Ag6ZnAs [Amm2]; ML-DFT-r2SCAN; room-temperature resistivity: 14.9 uOhm cm
Mg₄InSn₄ [I4/m]; ML-PBEsol + spin-orbit coupling; room-temperature resistivity: 21.3 uOhm cm
VRu₂B [Fm3̄m]; ML-DFT-PBEsol; room-temperature resistivity: 30.8 uOhm cm
Ba₂YIn₉Pd [P1̄]; ML-DFT-r2SCAN; room-temperature resistivity: 40.8 uOhm cm
AcCo2 [P2/c]; ML-DFT-r2SCAN; room-temperature resistivity: 86 uOhm cm
Mg2Nb6Al6V3Ga [Cm]; ML-DFT-r2SCAN; room-temperature resistivity: 93 uOhm cm
Ta₂O [P3̄m1]; ML-DFT-r2SCAN; room-temperature resistivity: 27.5 uOhm cm
Li₂Sc₁₅SiPt₁₂Rh₃ [Pmmn]; ML-DFT-r2SCAN; room-temperature resistivity: 23.2 uOhm cm
La5Ru19Sb12 [P-62m]; ML-DFT-r2SCAN; room-temperature resistivity: 128 uOhm cm
SrTlCu₂Ag₂Se₄ [Cm]; ML-DFT-r2SCAN; room-temperature resistivity: 87 uOhm cm
SrPd₂Y₂ [I4/mmm]; ML-DFT-PBEsol; room-temperature resistivity: 32.8 uOhm cm
BaNa₉Cd₁₂BiPt [Fmm2]; ML-PBEsol + spin-orbit coupling; room-temperature resistivity: 54 uOhm cm
IrTe₂ [C2/m]; ML-PBEsol + spin-orbit coupling; room-temperature resistivity: 32.5 uOhm cm
RbAg2Au3 [P6/mmm]; ML-DFT-r2SCAN; room-temperature resistivity: 11.0 uOhm cm
Ni₂RhTe₄ [Imma]; ML-DFT-PBEsol; room-temperature resistivity: 34.9 uOhm cm
Sc₅Ge₃ [P6₃/mcm]; ML-DFT-PBEsol; room-temperature resistivity: 88 uOhm cm
SrY₃Ge₅Ir [P6₃/mmc]; ML-DFT-r2SCAN; room-temperature resistivity: 64 uOhm cm
Zr2NbTe2 [Cm]; ML-PBEsol + spin-orbit coupling; room-temperature resistivity: 68 uOhm cm
Al₂FeNi₆Pd₃ [P3̄m1]; ML-DFT-r2SCAN; room-temperature resistivity: 9.6 uOhm cm
Nb₃Ge₄Se₅ [P3₁]; ML-DFT-r2SCAN; room-temperature resistivity: 82 uOhm cm
TiAl₃ [P6₃/mmc]; ML-DFT-r2SCAN; room-temperature resistivity: 14.6 uOhm cm
ordered Cs₀.₅Rb₃.₅Br [R3̄m]; ML-DFT-r2SCAN; room-temperature resistivity: 12.6 uOhm cm
Mg₇Co₈Ge₈Bi [P3̄m1]; ML-DFT-r2SCAN; room-temperature resistivity: 27.2 uOhm cm
NbNi₂As₃ [P6₃/mmc]; ML-DFT-r2SCAN; room-temperature resistivity: 34.9 uOhm cm
YZn₂B₂C [I4/mmm]; ML-DFT-r2SCAN; room-temperature resistivity: 21.2 uOhm cm
Ru₇NiAl₁₆ [Fm3̄m]; ML-DFT-r2SCAN; room-temperature resistivity: 30.6 uOhm cm
CaNiSn [P6₃mc]; ML-PBEsol + spin-orbit coupling; room-temperature resistivity: 32.7 uOhm cm
SmPtAl [Pnma]; ML-DFT-r2SCAN; room-temperature resistivity: 47 uOhm cm
Zr5Ta4Tl2GaRu4 [Cmmm]; ML-DFT-r2SCAN; room-temperature resistivity: 42.7 uOhm cm
YPt₃Ga₂ [P6₃/mmc]; ML-DFT-r2SCAN; room-temperature resistivity: 14.5 uOhm cm
K₃AlVZn₁₅ [Cmce]; ML-PBEsol + spin-orbit coupling; room-temperature resistivity: 76 uOhm cm
CaY [P4/mmm]; ML-DFT-PBEsol; room-temperature resistivity: 58 uOhm cm